Surrogate-model predictions

According to ML-predicted r²SCAN+rVV10, Ni(001)/B-terminated CuAl2-type Ta2B(001) (remark: this method has passed no lab check, and failed one on pairs that react) has an interfacial work of separation of 4.92 J/m2.
According to ML-predicted r²SCAN+rVV10, the ThNi2(10-10) (P6/mmm)/PdCu3(100) (Pm-3m) interface has an interfacial work of separation of 3.44 J/m2.
According to ML-predicted r²SCAN+rVV10, Pm-3m MgPd(110) on P4/mmm NbRu(101) has an interfacial work of separation of 3.61 J/m2.
At the ML-predicted r²SCAN+rVV10 level, Pd(001) on RuB2(210) (ruthenium diboride structure) (remark: this method has passed no lab check, and failed one on pairs that react) shows an interfacial work of separation of 4.01 J/m2.